Q: What does ML-r2SCAN+rVV10 with HSE06 band edges give for a rhombohedral Ge4As2Te7(0001)/cubic ThO2(111) stack?
A: The valence-band edge of Ge4As2Te7 above that of ThO2 is 2.38 eV.

Task: estimate the ML-r2SCAN+rVV10 with HSE06 band edges result for a tetragonal NdSF(001)/cubic Mg2Si(110) stack (remark: 4f levels left out).
Answer: valence-band edge of NdSF above that of Mg2Si -2.23 eV

Task: estimate the ML-r2SCAN+rVV10 with HSE06 band edges result for an orthorhombic Sr2SnS4(010)/trigonal ZrS2(0001) stack.
Answer: valence-band edge of Sr2SnS4 above that of ZrS2 0.81 eV

Q: What does ML-r2SCAN+rVV10 with HSE06 band edges give for a rhombohedral NdAlO3(11-20)/cubic NaF(100) stack (remark: 4f levels left out)?
A: The valence-band edge of NdAlO3 above that of NaF is 2.80 eV.

Task: estimate the ML-r2SCAN+rVV10 with HSE06 band edges result for a cubic CaF2(111)/monoclinic Ba3As14(001) stack.
Answer: valence-band edge of CaF2 above that of Ba3As14 -4.59 eV

Q: What does ML-r2SCAN+rVV10 with HSE06 band edges give for a trigonal GaPO4(10-10)/orthorhombic FeSi2(010) stack?
A: The valence-band edge of GaPO4 above that of FeSi2 is -4.85 eV.

Q: What does ML-r2SCAN+rVV10 with HSE06 band edges give for a hexagonal GaN(11-20)/rhombohedral Ga3PO7(11-20) stack?
A: The valence-band edge of GaN above that of Ga3PO7 is 1.72 eV.

Q: What does ML-r2SCAN+rVV10 with HSE06 band edges give for a monoclinic Ca3WO6(001)/orthorhombic PdSe2(001) stack?
A: The valence-band edge of Ca3WO6 above that of PdSe2 is -2.14 eV.

Task: estimate the ML-r2SCAN+rVV10 with HSE06 band edges result for P42/mnm CoF2(100) on I4/mmm BaO2(001).
Answer: valence-band edge of CoF2 above that of BaO2 -2.07 eV

Q: What does ML-r2SCAN+rVV10 with HSE06 band edges give for Fm-3m BaSe(100) on P3221 SiO2(10-10), fit 2?
A: The valence-band edge of BaSe above that of SiO2 is 2.96 eV.

Task: estimate the ML-r2SCAN+rVV10 with HSE06 band edges result for P42/nmc ZrO2(001) on Pnma CaSc2O4(100).
Answer: valence-band edge of ZrO2 above that of CaSc2O4 -1.55 eV

Q: What does ML-r2SCAN+rVV10 with HSE06 band edges give for Fm-3m MgO(100) on I-42m Cu2HgSiTe4(001)?
A: The valence-band edge of MgO above that of Cu2HgSiTe4 is -2.41 eV.

Q: What does ML-r2SCAN+rVV10 with HSE06 band edges give for Fm-3m PrN(100) on Cmcm La3TaO7(110) (remark: 4f levels left out)?
A: The valence-band edge of PrN above that of La3TaO7 is 2.24 eV.

Q: What does ML-r2SCAN+rVV10 with HSE06 band edges give for Fm-3m RbH(100) on P4/nmm SnO(001)?
A: The valence-band edge of RbH above that of SnO is -0.37 eV.

Task: estimate the ML-r2SCAN+rVV10 with HSE06 band edges result for a tetragonal AlGaAs2(100) [zincblende (110)]/rhombohedral CaPtF6(01-12) stack.
Answer: valence-band edge of AlGaAs2 above that of CaPtF6 3.57 eV

Q: What does ML-r2SCAN+rVV10 with HSE06 band edges give for R-3m Sb2Te3(0001) on R-3c Al2O3(01-12), fit 2?
A: The valence-band edge of Sb2Te3 above that of Al2O3 is 3.24 eV.

Q: What does ML-r2SCAN+rVV10 with HSE06 band edges give for a cubic CuI(110)/rhombohedral ScAlCO(01-12) stack?
A: The valence-band edge of CuI above that of ScAlCO is -0.83 eV.

Task: estimate the ML-r2SCAN+rVV10 with HSE06 band edges result for a rhombohedral MoS2(0001)/rhombohedral GeSb2Te4(0001) stack.
Answer: valence-band edge of MoS2 above that of GeSb2Te4 -0.90 eV

Task: estimate the ML-r2SCAN+rVV10 with HSE06 band edges result for a trigonal CaMg2As2(10-11)/cubic BaSnO3(110) stack.
Answer: valence-band edge of CaMg2As2 above that of BaSnO3 2.97 eV

Task: estimate the ML-r2SCAN+rVV10 with HSE06 band edges result for a cubic LiCl(100)/trigonal ZrSe2(0001) stack.
Answer: valence-band edge of LiCl above that of ZrSe2 -1.94 eV

Q: What does ML-r2SCAN+rVV10 with HSE06 band edges give for P4/nmm PrOI(001) on Cmc21 HfGeTe4(010) (remark: 4f levels left out)?
A: The valence-band edge of PrOI above that of HfGeTe4 is -2.18 eV.

Q: What does ML-r2SCAN+rVV10 with HSE06 band edges give for P63/mmc AgCoO2(0001) on C2/m Ga2O3(100)?
A: The valence-band edge of AgCoO2 above that of Ga2O3 is 2.83 eV.

Task: estimate the ML-r2SCAN+rVV10 with HSE06 band edges result for a monoclinic SrSiO3(100)/cubic ScPtSb(110) stack.
Answer: valence-band edge of SrSiO3 above that of ScPtSb -4.75 eV

Task: estimate the ML-r2SCAN+rVV10 with HSE06 band edges result for a trigonal MgI2(01-11)/tetragonal HfSiO4(101) stack.
Answer: valence-band edge of MgI2 above that of HfSiO4 2.09 eV

Task: estimate the ML-r2SCAN+rVV10 with HSE06 band edges result for an orthorhombic Li3PO4(101)/cubic Ge(100) stack, lattice match 3.
Answer: valence-band edge of Li3PO4 above that of Ge -4.31 eV

Task: estimate the ML-r2SCAN+rVV10 with HSE06 band edges result for an orthorhombic Sb2S3(100)/orthorhombic OsAs2(010) stack.
Answer: valence-band edge of Sb2S3 above that of OsAs2 -0.21 eV

Task: estimate the ML-r2SCAN+rVV10 with HSE06 band edges result for P4/nmm AcOCl(001) on Fm-3m Ba2MgWO6(100).
Answer: valence-band edge of AcOCl above that of Ba2MgWO6 -1.08 eV

Q: What does ML-r2SCAN+rVV10 with HSE06 band edges give for P213 RuSi(100) on Fd-3m C(100), fit 4?
A: The valence-band edge of RuSi above that of C is 0.85 eV.

Q: What does ML-r2SCAN+rVV10 with HSE06 band edges give for a tetragonal Bi2OS2(001)/cubic BeTe(100) stack, lattice match 2?
A: The valence-band edge of Bi2OS2 above that of BeTe is -1.20 eV.

Q: What does ML-r2SCAN+rVV10 with HSE06 band edges give for an orthorhombic Sr2Si(100)/tetragonal SrS2(100) stack, lattice match 2?
A: The valence-band edge of Sr2Si above that of SrS2 is 0.99 eV.

Task: estimate the ML-r2SCAN+rVV10 with HSE06 band edges result for Ima2 Ba2In2O5(100) on I-42d CuInSe2(101).
Answer: valence-band edge of Ba2In2O5 above that of CuInSe2 -0.54 eV

Task: estimate the ML-r2SCAN+rVV10 with HSE06 band edges result for a SiC(100) (F-43m)/cubic CdO(100) stack.
Answer: valence-band edge of SiC above that of CdO 0.93 eV